Surrogate-model predictions for known or invented materials.

According to ML-r2SCAN+rVV10, amorphous Hf59Mo27Nb14 oxide (remark: a learned potential made the glass) has a density of 7.2 g cm⁻³.

At the ML-r2SCAN+rVV10 level, HfO₂-Al₂O₃-Nb₂O₅-La₂O₃ glass (20.5 mol% Al₂O₃, 11 mol% Nb₂O₅ and 5.5 mol% La₂O₃, balance HfO₂) (remark: a learned potential made the glass) shows a density of 6.8 g cm⁻³.

According to ML-r2SCAN+rVV10, amorphous Hf41Ni36Ta23 oxide (remark: a learned potential made the glass) has a density of 8.3 g cm⁻³.

At the ML-r2SCAN+rVV10 level, As₈Ge₅₆Sn₇Te₂₉ glass (remark: a learned potential made the glass) shows a density of 5.5 g cm⁻³.

According to ML-r2SCAN+rVV10, K₂O/P₂O₅-doped SiO₂ glass (13.6 mol% K₂O and 9.9 mol% P₂O₅) (remark: a learned potential made the glass) has a density of 2.3 g cm⁻³.

According to ML-r2SCAN+rVV10, amorphous Si53Ca28Y14Ba5 oxynitride with 47% N (remark: a learned potential made the glass) has a density of 3.4 g cm⁻³.

According to ML-r2SCAN+rVV10, Al₂O₃-SiO₂-TiO₂-B₂O₃ glass (29.9 mol% TiO₂, 24 mol% Al₂O₃ and 5.8 mol% B₂O₃, balance SiO₂) (remark: a learned potential made the glass) has a density of 2.8 g cm⁻³.

According to ML-r2SCAN, Fe₄₆P₁₁W₄₃ glass (remark: a learned potential made the glass) has a density of 13.3 g cm⁻³.